# Properties predicted by machine learning for materials that may not exist

With ML-r2SCAN+rVV10, we obtain for FN3O2S4 in Pmc21 an estimated band gap of 2.38 eV.
Calculations on Hf0.47Al0.34Nb0.19O1.376N0.366 glass with ML-r2SCAN with HSE06's shift (remark: a learned potential made the glass; this method failed a lab check) yield an estimated Tauc gap of 3.59 eV.
Calculations on Y6MgSn22 in Fm-3m with ML-r²SCAN yield a bulk modulus of 59 GPa.
Calculations on CuI3Tl in C2/c with ML-r2SCAN+U+rVV10 yield a hole mass of 1.70 m_e.